Machine-learning estimates, not calculations

- low quartz (SiO2), vacancy left by a missing O atom as a nearest neighbour of one Sn atom in place of a host Si atom: ML-predicted HSE06 (remark: shallow levels aren't counted) -1/-2 level relative to the VBM 7.49 eV
- InGaZnO4 in P2/m, 1NN complex of Mn on the In sublattice with one Si atom in place of a host In atom, an ordered alloy: surrogate HSE06 binding energy (positive if they attract) (Mn_In(+1) + Si_In(+1) → Mn_In–Si_In(+2)) -0.1 eV
- zinc-blende CdTe, zirconium substituting for cadmium paired with the tellurium vacancy: ML-estimated HSE06 (remark: shallow levels aren't counted) +2/0 transition level relative to the CBM (downward) 0.19 eV
- zincite (ZnO), single F atom replacing O with one Cu atom in an interstitial position as its nearest neighbour: surrogate HSE06 binding energy (positive if they attract) (Fermi level at the valence band's top) -1.08 eV
- 2H-MoS2, substitutional Si on the Mo sublattice beside Cl on the S site: estimated HSE06 charge-conserving binding energy for Cl_S(+1) + Si_Mo(-2) → Cl_S–Si_Mo(-1) 1.43 eV
- zinc-blende SiGe in F-43m, nearest-neighbor pair of substitutional S on the Si sublattice and Bi replacing a Si atom, an ordered alloy: ML-HSE06 binding energy (positive if they attract) (between neutral defects) 0.5 eV
- diamond cubic Si in Fd-3m, Zn on Si's site next to interstitial Cl: ML-predicted HSE06 (remark: shallow levels aren't counted) transition level above valence band (+1/0) 0.2 eV
- bixbyite In2O3, single Ni atom replacing In and C substituting for O side by side: surrogate HSE06 binding energy in the neutral charge state 3.44 eV
- wurtzite GaN in P63mc, one N atom in an interstitial position in the first coordination shell of one C atom in place of a host N atom: ML-estimated HSE06 binding energy in the neutral charge state 2.59 eV
- polar orthorhombic HfO2, nearest-neighbour configuration of a single N atom replacing O and interstitial Na: estimated HSE06 (remark: shallow levels aren't counted) location of ε(+4/+2) above the valence band edge 1.5 eV
- wurtzite AlN, interstitial Sr atom with charge +2: surrogate r2SCAN migration barrier 1.16 eV
- orthorhombic NiSi, vacancy-assisted Ca on Si sites (with V_Si): ML-predicted r2SCAN migration energy 2.04 eV
- monoclinic Ga2O3, Ba on Ga's site next to Y on Ga's site: ML-predicted HSE06 (remark: shallow levels aren't counted) transition level above valence band (+1/0) 1.01 eV
- 4H-SiC, single Sn atom replacing C next to Ca occupying one Si site: ML-estimated HSE06 energy gain upon Ca_Si(-2) + Sn_C(0) → Ca_Si–Sn_C(-2) 0.19 eV
- hexagonal GeO2, Cu at an interstitial site with one Na atom in an interstitial position as its nearest neighbour: ML-estimated HSE06 binding energy of the +2 complex -0.49 eV
- B3 AlAs, first-neighbour pair formed by Mn at an interstitial site and one Nb atom in place of a host Al atom: estimated HSE06 (remark: shallow levels aren't counted) +3/+2 ionization level above the VBM 0.11 eV